| crystal | symmetry | case | theory | remark | formation energy for EF in the middle of the band gap [eV] |
|---|---|---|---|---|---|
| tetragonal CdBeSe2 | #122 | antisite cadmium on the selenium sublattice (Cd_Se), in the growth that favours it most | ML-r²SCAN+rVV10 with HSE06 band edges | further charges may be stable | 2.42 |